VNi<sub>3</sub>(112) grown on Rb<sub>2</sub>Se(110) | ML-r2SCAN+rVV10 | interface dipole 3.27 eV
triclinic HfZrO<sub>4</sub>(001) [baddeleyite (001)] grown on Ge(110) | ML-r2SCAN+rVV10 | interface dipole -0.39 eV
SnS<sub>2</sub>(0001) grown on CaMg<sub>2</sub>Sb<sub>2</sub>(10-11) | ML-r2SCAN+rVV10 | interface dipole 1.21 eV
ZnSnAs<sub>2</sub>(101) grown on B<sub>6</sub>O(01-12), coincidence cell 2 | ML-r2SCAN+rVV10 | interface dipole -0.29 eV
Ta(100) grown on Ba<sub>3</sub>In<sub>2</sub>O<sub>6</sub>(001) | ML-r2SCAN+rVV10 | interface dipole 1.38 eV
SrCaSn(001) grown on AgGaTe<sub>2</sub>(103) | ML-r2SCAN+rVV10 | interface dipole -2.06 eV
I4/mmm VNi3(001) on Pmc21 AlInN2(010) [wurtzite (10-10)] | ML-r2SCAN+rVV10 | interface dipole 0.78 eV
InSe(0001) (P6<sub>3</sub>/mmc) grown on MgF<sub>2</sub>(100) | ML-r2SCAN+rVV10 | interface dipole -0.06 eV
I41/amd BaCu2O2(100) on Fm-3m CeO2(111) | ML-r2SCAN+rVV10 | interface dipole -0.93 eV
hexagonal BN(0001) grown on BaZnOS(011) | ML-r2SCAN+rVV10 | interface dipole -0.32 eV
ZnSe(110) grown on InN(11-20), coincidence cell 3 | ML-r2SCAN+rVV10 | interface dipole 0.50 eV
XeIF<sub>7</sub>(001) grown on rhombohedral Al<sub>2</sub>O<sub>3</sub>(0001) | ML-r2SCAN+rVV10 | interface dipole 0.23 eV
P-4m2 AlGaAs2(001) [zincblende (100)] on Pnma GeSe(100) | ML-r2SCAN+rVV10 | interface dipole 0.31 eV
R-3m KLuS2(10-14) on R-3m Bi2Te3(0001) | ML-r2SCAN+rVV10 | interface dipole -0.22 eV
K<sub>2</sub>SiF<sub>6</sub>(111) grown on ZnGeN<sub>2</sub>(010) | ML-r2SCAN+rVV10 | interface dipole -1.25 eV
AlTaO<sub>4</sub>(010) grown on Ga<sub>2</sub>Te<sub>5</sub>(101) | ML-r2SCAN+rVV10 | interface dipole -0.56 eV